Surrogate-model predictions

surrogate HSE06 hybrid DFT run on argutite (GeO₂), pair made of interstitial Li and interstitial Mn (Liᵢ–Mnᵢ) finished: binding energy (positive if they attract) (Li_i(+1) + Mn_i(+1) → Li_i–Mn_i(+2)) = 0.07 eV